formula & theory & interface energy [J/m²] \\
\hline
In2AsP(001)/TiNi3 interface & ML-r²SCAN & 0.88 \\
AlGaN2(10-10)/LaZn interface & ML-r²SCAN & -0.23 \\